Estimated by a model fitted to DFT

gallium nitride, defect pair of a tantalum-on-gallium substitution and a manganese-on-gallium substitution
functional: ML-estimated HSE06
pair binding energy for (Mn_Ga-Ta_Ga)[1+] formed from Mn_Ga[1-] + Ta_Ga[2+] (positive = bound): 1.19 eV

sapphire (aluminum oxide), defect pair of a copper interstitial defect and a phosphorus-on-oxygen substitution
functional: ML-predicted HSE06
remark: shallow levels aren't counted
transition level ε(5+/4+) measured from the VBM: 0.97 eV

monoclinic hafnia in No. 14, defect pair of a lithium interstitial defect and a tellurium-on-oxygen substitution
functional: ML-predicted HSE06
pair binding energy for EF at the CBM (positive = bound): 0.47 eV

hexagonal silicon carbide in No. 186, migration of the Sn_Si–V_Si pair, 4H, doubly positive
functional: ML-predicted HSE06
migration barrier: 7.07 eV

monoclinic IGZO in No. 10, defect pair of a niobium-on-indium substitution and a hafnium-on-zinc substitution, alloy in an ordered configuration
functional: estimated HSE06
pair binding energy for EF at the VBM (positive = bound): -0.84 eV

cadmium telluride, defect pair of a magnesium-on-cadmium substitution and a germanium-on-cadmium substitution
functional: ML-HSE06
remark: shallow levels aren't counted
transition level ε(2+/0) measured from the VBM: 0.84 eV

wurtzite beryllium oxide, defect pair of a silicon-on-beryllium substitution and a phosphorus-on-oxygen substitution
functional: ML-estimated HSE06
remark: shallow levels aren't counted
transition level ε(4+/3+) measured down from the CBM: 9.13 eV

A-type lanthana, defect pair of a cobalt interstitial defect and an aluminum-on-lanthanum substitution
functional: ML-predicted HSE06
pair binding energy for (Al_La-Coᵢ)[2+] formed from Al_La[0] + Coᵢ[2+] (positive = bound): 0.66 eV

zircon (ZrSiO₄), defect pair of a selenium-on-oxygen substitution and a carbon-on-oxygen substitution
functional: estimated HSE06
pair binding energy for EF at the VBM (positive = bound): -1.97 eV

rutile SnO2 in P42/mnm, C on O's site next to interstitial O
functional: surrogate HSE06
pair binding energy for neutral defects (positive = bound): 3.42 eV

alpha-calcium fluoride, defect pair of a manganese interstitial defect and a hydrogen interstitial defect
functional: surrogate HSE06
pair binding energy for (Hᵢ-Mnᵢ)[2+] formed from Hᵢ[1+] + Mnᵢ[1+] (positive = bound): 0.11 eV

2H-MoS2 in P63/mmc, P on S's site next to interstitial F
functional: estimated HSE06
pair binding energy for (P_S-Fᵢ)[2-] formed from P_S[1-] + Fᵢ[1-] (positive = bound): -0.27 eV

cubic scandia, defect pair of a zirconium-on-scandium substitution and a titanium-on-scandium substitution
functional: surrogate HSE06
pair binding energy for EF at the CBM (positive = bound): 0.06 eV

HfZrO4 in Pc, Sr on Zr's site next to a vacancy of O, an ordered alloy
functional: ML-predicted HSE06
pair binding energy for (Sr_Zr-V_O)[4-] formed from Sr_Zr[2-] + V_O[2-] (positive = bound): 0.01 eV

zinc oxide, defect pair of a sodium-on-zinc substitution and a carbon-on-oxygen substitution
functional: ML-predicted HSE06
pair binding energy for (C_O-Na_Zn)[5+] formed from C_O[4+] + Na_Zn[1-] + 2 h⁺ (positive = bound): 4 eV

baddeleyite (zirconium dioxide), defect pair of a nickel interstitial defect and a zirconium-site vacancy
functional: ML-HSE06
pair binding energy for (V_Zr-Niᵢ)[1-] formed from V_Zr[2-] + Niᵢ[1+] (positive = bound): 4.06 eV